Sc4AgGa3 [R-3m, no. 166], (11-23) facet | ML-DFT-r2SCAN | electron work function: 3.64 eV
PdPtCu3 [C2/m, no. 12], (11-2) facet | ML-DFT-r2SCAN | electron work function: 5.02 eV